Surrogate-model predictions for possibly hypothetical materials

Task: estimate the ML-r²SCAN result for TlLiMgZnSe$_4$ (P$\bar{4}$2c).
Answer: E$_{form}$ -0.9 eV/atom

Task: estimate the ML-r²SCAN result for Fe5Ni7Se8 (Pm).
Answer: E$_{form}$ -0.3 eV/atom

Q: What does ML-r²SCAN give for Zr$_6$Pt$_2$P (P$\bar{6}$2m)?
A: The E$_{form}$ is -0.9 eV/atom.

Q: What does ML-HSE06 give for ZnPrGaSnO$_6$ (Pc)?
A: The E$_{form}$ is -2.2 eV/atom.

Task: estimate the ML-r²SCAN result for Hf$_2$V$_3$AgMoF$_{20}$ (P6$_3$/m).
Answer: E$_{form}$ -3.3 eV/atom

Q: What does ML-r2SCAN+U give for NiTiO4 (P-1)?
A: The E$_{form}$ is -2.0 eV/atom.

Task: estimate the ML-r²SCAN result for ZrSn (P4/nmm).
Answer: E$_{form}$ -0.4 eV/atom

Task: estimate the ML-HSE06+D3 result for Lu2SeS2 (C2/c).
Answer: E$_{form}$ -2.2 eV/atom